Surrogate-model predictions

I4/mcm CuAl2(110) on P63/mcm Y5Ge3(10-10) / ML-estimated r2SCAN+rVV10 / work of separation 2.39 J/m²
Fm-3m Ni(111) on Pm-3m BaNbO3(100) / ML-estimated r2SCAN+rVV10 / work of separation 2.48 J/m²
RuO₂(100)/TaTe₂(201̄) interface / ML-estimated r2SCAN+rVV10 / work of separation 0.36 J/m²
CdTe(100)/cubic SrZrO₃(100) interface / ML-estimated r2SCAN+rVV10 / work of separation 0.69 J/m²